Rough figures, taken from calculations and perturbed at random

| formula | symmetry | case | theory | remark | result |
|---|---|---|---|---|---|
| ZnO | - | interstitial Ar atoms, q = 0, wurtzite | approximate HSE06 | - | diffusion barrier (within the (0 0 1) plane) 0.81 eV |
| Nb | Im-3m | In substituting Nb and migrating via a Nb vacancy, bcc | approximate r2SCAN | - | migration energy (in all three dimensions) 0.55 eV |
| Ga2O3 | C2/m | Pt migration by the interstitial mechanism, β-phase, charge +2 | approximate r2SCAN | - | diffusion barrier (along [0 1 0]) 1.06 eV |
| anatase TiO2 | - | substitutional Ta on the Ti sublattice diffusing with a Ti vacancy [-3] | approximate r2SCAN | The r2SCAN search in 96 sites also met a path whose top is at only about 2.3 eV | migration barrier (along [1 0 0]) 2.7 eV |
| bixbyite In2O3 | - | Cr_int [+3], unpaired electrons: 3 | approximate HSE06 | r2SCAN's barrier changed by -0.30 eV from the smaller supercell to the larger, so it may not be converged in the cell's size | migration barrier (in all three dimensions) 1.62 eV |
| zinc-blende GaP | - | Si_i [0] | approximate HSE06 | - | long-range migration barrier (in all three dimensions) 1.16 eV |
| bulk 2H-WSe2 | - | mobile interstitial F, q = -1 | approximate r2SCAN | r2SCAN's barrier changed by -0.10 eV from the smaller supercell to the larger, so it may not be converged in the cell's size | activation energy for migration (within the (0 0 1) plane) 1.67 eV |
| Y2O3 | - | C_O-V_O pair, q = 0, bixbyite | approximate HSE06 | - | migration barrier (in all three dimensions) 2.58 eV |
| GaSb | F-43m | vacancy-mediated magnesium diffusion, zinc-blende, on Ga's site, paired with a vacancy of Ga, charge -4 | approximate HSE06 | The guest and the vacancy have formal charges of one sign, so they may repel, and be kept together only by the definition; In r2SCAN a form with the empty site further from the guest, or the host further rearranged, lies up to 0.1 eV below the lowest compact form; The r2SCAN search in 128 sites also met a path whose top is at only about 1.6 eV | hopping barrier for long-range diffusion (in all three dimensions) 2.23 eV |
| zinc-blende BAs | - | +1 state of Li atom at an interstitial site | approximate r2SCAN | - | migration energy (in all three dimensions) 1.35 eV |
| monoclinic HfO2 | - | Ni in interstitial configuration in the 0 charge state | approximate HSE06 | - | hopping barrier for long-range diffusion (within the (1 0 0) plane) 2.03 eV |
| SiC | P63mc | +3 state of Al atom at an interstitial site, 4H | approximate HSE06 | - | migration enthalpy (within the (0 0 1) plane) 2.06 eV |
| SnO2 | - | +2 state of Zn in interstitial configuration, rutile | approximate r2SCAN | The lowest form's or the saddle's largest moves, in the smaller cell and then in HSE06, add up to over 0.8 Å, so HSE06's value is less sure | migration barrier (along [0 0 1]) 0.32 eV |
| Mo | - | Mg_Mo bound to a nearest-neighbour Mo vacancy, bcc | approximate r2SCAN | - | energy barrier for diffusion (excluding formation) (in all three dimensions) 1.39 eV |
| InP | F-43m | substitutional N on the P sublattice diffusing with a P vacancy in the -1 charge state, zinc-blende | approximate r2SCAN | - | migration barrier (in all three dimensions) 1.94 eV |
| BN | - | Cu atom at an interstitial site with charge +1, zinc-blende | approximate r2SCAN | - | migration barrier (in all three dimensions) 0.13 eV |